Learned estimates of DFT results (not first-principles results):

ML-r2SCAN on a learned potential's paths run on tetragonal Mo₂VGe₂ [P4/mbm], molybdenum vacancy migration, path: the easiest finished: diffusion barrier = 2.4 eV
ML-r2SCAN on a learned potential's paths run on Hf2Ta2Ga3B3 [R-3m], B migration by the vacancy mechanism, path: the easiest finished: diffusion barrier = 2.8 eV
ML-r2SCAN+U on a learned potential's paths run on tetragonal ZnV₂O₄ [I4₁/a], zinc vacancy migration, ion charge: 2, path: the easiest finished: diffusion barrier = 0.5 eV
ML-r2SCAN on a learned potential's paths run on Ca3BiN [Pm-3m], Ca migration by the vacancy mechanism, charge: 2, path: the easiest finished: diffusion barrier = 0.9 eV
ML-r2SCAN+rVV10 on a learned potential's paths run on SnSbSe2S2 [Amm2], Se migration by the interstitial mechanism, path: the easiest finished: diffusion barrier = 0.5 eV
ML-r2SCAN on a learned potential's paths run on monoclinic Mg₆CrO₇ [C2/m], magnesium hopping between interstitial positions, ion charge: 2, path: the easiest finished: diffusion barrier = 1.0 eV
ML-HSE06 on a learned potential's paths run on monoclinic Mg₅CaO₆ [C2/m], magnesium hopping between interstitial positions, ion charge: 2, path: the easiest finished: diffusion barrier = 1.0 eV
ML-r2SCAN on a learned potential's paths run on orthorhombic Zr₁₀Ti₂Te₂RuN [Immm], tellurium vacancy migration, path: the easiest finished: diffusion barrier = 1.9 eV
ML-r2SCAN+rVV10 on a learned potential's paths run on cubic Cu₄Te₃Se [P4̄3m], copper hopping between interstitial positions, ion charge: 2, path: the easiest finished: diffusion barrier = 0.2 eV
ML-r2SCAN+U on a learned potential's paths run on hexagonal Sr₂FeNbO₆ [P6̄m2], strontium vacancy migration, ion charge: 2, path: the easiest finished: diffusion barrier = 2.7 eV
ML-r2SCAN on a learned potential's paths run on Ca5Ge6 [Cmmm], Ge migration by the interstitial mechanism, path: the easiest finished: diffusion barrier = 0.4 eV
ML-r2SCAN on a learned potential's paths run on monoclinic BaIrO₃ [C2/c], oxygen vacancy migration, path: the easiest finished: diffusion barrier = 1.8 eV
ML-HSE06 on a learned potential's paths run on monoclinic CuMoO₄ [P2/c], oxygen vacancy migration, ion charge: -2, path: the easiest finished: diffusion barrier = 0.9 eV
ML-HSE06 on a learned potential's paths run on K2CaSiO4 [Pca21], O migration by the vacancy mechanism, charge: -2, path: the easiest finished: diffusion barrier = 0.5 eV
ML-r2SCAN on a learned potential's paths run on Mg2TiO4 [P4322], Mg migration by the interstitial mechanism, charge: 2, path: the easiest finished: diffusion barrier = 0.2 eV
ML-r2SCAN on a learned potential's paths run on triclinic KCu₂Ag₄N₉O₂₇ [P1̄], silver hopping between interstitial positions, ion charge: 1, path: the easiest finished: diffusion barrier = 0.5 eV